hexagonal Zr6Mn2Al3Mo in #194 by ML-r²SCAN => shear modulus 59 GPa
Ga0.75In0.25As/Ga0.5625In0.4375As interface on InP(110) by ML-HSE06+SOC (remark: this method failed a lab check) => conduction band offset E_c(In0.4375Ga0.5625As) − E_c(In0.25Ga0.75As) 0.03 eV
tetragonal Rb10SnMo3S16 in #82 by ML-HSE06 => predicted E_gap 2.18 eV
Pd2Ge on top of ZnO(10-10) by ML-r2SCAN with HSE06 band edges (remark: this method failed a lab check) => E_c − E_F at the interface 0.14 eV
K2MoF6 in P-3m1 by ML-r2SCAN+U, with HSE06's ε∞ => static dielectric constant ε_0 7.3
bilayer of VIrO4 by ML-r2SCAN+rVV10 (remark: this method failed a lab check) => work of adhesion 0.473 J/m^2
hexagonal ScTi2B6 in #191 by ML-r²SCAN => predicted E_gap 0.00 eV
orthorhombic Ba3ScBi3 in #64, Ge-on-Bi substitution by an ML model of the study of a defect (r2SCAN+rVV10, against HSE06's band edges, with one trapped carrier's self-interaction removed) (remark: further charges may be stable) => ΔH_f of the defect at E_F = E_VBM + E_g/2 in its most favorable growth limit 0.83 eV
Ir3Au on amorphous SiO2 by ML-r²SCAN (remark: a learned potential made the glass) => unrelaxed work of adhesion 0.26 J/m^2
amorphous hafnium phosphorus oxide (P/(Hf+P) = 0.02) by ML-r²SCAN (remark: a learned potential made the glass) => dielectric constant κ (static) 18.8
(103) monoclinic Sr2AgI5 surface in #12 by ML-r²SCAN => VBM depth below vacuum 6.23 eV
La4Zn2S in C2/m by ML-PBEsol => bulk modulus K 47.2 GPa